Estimates, from a fitted model

Each compound, then its ML-estimated band gap energy [eV]
cubic Sr3Ge3Al2O12 (Ia-3d): 5.4
R-3m SnNF: 2.6
Li4Pd6S11: 1.1
LaP3: 0.74
Na3La0.99Ce0.01P2O8: 7.4
GdSbS2O: 1.2
Y4InBiS9: 1.8
orthorhombic PrTmSe3 (Pnma): 1.6